Compound & Space group & Method & Remark & Result \\
\hline
NaMnAuO₄ & Pnma & ML-HSE06 hybrid DFT & - & predicted band gap Eg 1.86 eV \\
ErSi/O-terminated diamond(111) interface & - & ML-r²SCAN with HSE06 band edges & this method failed a lab check; 4f levels left out & Ec − EF at the interface 3.30 eV \\
BaTa₂S₄ & Pbcm & ML-r²SCAN+rVV10 & - & r2SCAN-BTE orientationally averaged lattice thermal conductivity at room temperature in the isotopically pure limit 7.9 W m-1 K-1 \\
amorphous Fe81Mg11Sb8 oxide & - & ML-r2SCAN meta-GGA & a learned potential made the glass & static dielectric constant ε0 14.4 \\